None of the values below was calculated or measured; each is a machine-learned estimate of what the named method would yield. Some random noise has been added.

With ML-r2SCAN, the relaxed separation energy per unit area for a film of Sn(100) on RuSi(110) (caesium chloride structure) with 5.6e14 atoms/cm² of C at the interface (remark: not checked against measurements) is about 1.18 J/m2.
Density functional theory with ML-r2SCAN+rVV10 puts the relaxed work of separation (impurity left on the energetically preferred surface) for NiGe(210) (MnP structure) coated with Cr(110), with S at 0.25 monolayer coverage at the boundary (remark: this method has passed no lab check, and failed one on pairs that react) at about 1.9 J/m².
Next is the Rh(111)/OsO2(101) (rutile structure) interface with a sheet density of 1.3e15 N atoms per cm² (remark: not checked against measurements), where ML-r2SCAN puts the relaxed separation work at 0.2 J/m².
In the ML-r2SCAN+rVV10 description of the TiN(001)/baddeleyite-type HfO2(111) boundary decorated with O impurities at 1.2e15 cm⁻² (remark: this method failed a lab check: a work of adhesion's change between two substrates), the relaxed work of separation is 1.12 J/m2.
Note that the ML-r2SCAN+rVV10 relaxed separation work (lower of the values for leaving the impurity on the film or on the substrate) for a film of TiN(001) on Hf-ended HfB2(0001) (aluminium diboride structure) with B at 1/2 monolayer coverage at the interface (remark: this method has passed no lab check, and failed one on pairs that react) is 2.99 J/m2.
The value we adopt for the ML-r2SCAN+rVV10 work of separation after relaxation of AgMg(110) deposited over a sheet density of 4.3e14 N atoms per cm² on MoB2(10-14) (rhombohedral MoB2 structure) (remark: this method has passed no lab check, and failed one on pairs that react) is 3.10 J/m².
The ML-r2SCAN+rVV10 relaxed film-substrate work of separation for the interface between Rh(111) and TiO2(101) (rutile structure) containing 1/2 ML of Mn (remark: this method failed a lab check: a work of adhesion's change between two substrates) is 1.99 J/m².
